# Surrogate-model predictions

Compound	Symmetry	System	Functional	Remark	Result
amorphous Al46Si34K14Lu6 oxide	-	-	ML-r²SCAN+rVV10	a learned potential made the glass	Young modulus 74 GPa
amorphous As47Mg33Al20 oxide	-	-	ML-HSE06	a learned potential made the glass	estimated gap with tail states 4.68 eV
Si₆Ga₅	P6₃/mmc, No. 194	interstitial Si diffusion, path: the easiest	ML-r²SCAN on a learned potential's paths	-	migration barrier 0.52 eV
Cs2NaAlF6	Fm-3m	-	ML-r²SCAN	-	static dielectric constant 6.16